- CaDy2Te3 (space group P-3m1), neutral Te vacancy, Te-rich: ML-r2SCAN+rVV10 energy of formation 4.1 eV
- YBi22Ir7O8 (space group P1), (1-11) surface: ML-r2SCAN surface energy σ 0.5 J/m²
- monoclinic Ce$_{2}$ZnNiSe$_{5}$ (space group Cm): ML-r2SCAN+rVV10 ΔH$_{f}$ -1.4 eV atom⁻¹
- Th$_{3}$N$_{4}$(0001)/NaHoS$_{2}$(0001) interface: ML-r2SCAN+rVV10 with HSE06 band edges (remark: 4f levels left out) VBO (Th$_{3}$N$_{4}$ relative to NaHoS$_{2}$) 0.4 eV
- rhombohedral Pt$_{3}$CuAs$_{8}$ (3$\bar{2}$$\bar{1}$2) (space group R$\bar{3}$): ML-RPBE RPBE ΔE$_{ads}$(*C) 3.7 eV
- monoclinic Mg$_{3}$Al$_{14}$O$_{24}$ (space group Cm): ML-r2SCAN+rVV10 bulk modulus B 205 GPa
- orthorhombic Mg$_{2}$MnN$_{3}$ (space group Immm): ML-r2SCAN+rVV10 bulk modulus B 185 GPa
- amorphous Si38Ca25Al20B17 oxide: ML-r2SCAN with HSE06's shift (remark: a learned potential made the glass; this method failed a lab check) predicted Tauc gap energy E$_{T}$ 6.7 eV